Machine-learning estimates, not calculations

estimated HSE06 run on Hf0.5Zr0.5O2 in hafnia's polar orthorhombic form, with Hf and Zr in alternate (001) planes, Ta substituting for Hf next to a single C interstitial finished: binding energy, neutral complex from neutral partners = 1.61 eV
surrogate HSE06 run on 4H-SiC, first-neighbour pair formed by the Be-on-C substitution and O substituting for C finished: complex binding energy for total charge -2 = 0.85 eV
surrogate HSE06 run on A-La2O3, one Ge atom in place of a host La atom with one Nb atom in place of a host La atom as its nearest neighbour finished: binding energy in the neutral charge state = 1.68 eV
ML-predicted HSE06 run on β-Ga2O3, Ti_Ga-Y_Ga pair (remark: shallow levels aren't counted) finished: +1/0 thermodynamic level (from VBM) = 3.62 eV
estimated HSE06 run on α-GaN, nearest-neighbor pair of a Cr atom at an interstitial site and Si in place of one Ga atom finished: neutral complex dissociation energy = 0.25 eV
estimated HSE06 run on diamond-cubic Ge (Fd-3m), complex of a Li interstitial and an O atom at an interstitial site finished: pair binding energy (Li_i(+1) + O_i(0) → Li_i–O_i(+1)) = 0.38 eV
ML-estimated HSE06 run on wurtzite AlN, Zn on Al's site next to interstitial N (remark: shallow levels aren't counted) finished: ε(-1/-2) − E_V = 3.51 eV
ML-r2SCAN run on orthorhombic NiSi, K substituting Ni and migrating via a Ni vacancy finished: kinetic barrier to long-range diffusion = 2.59 eV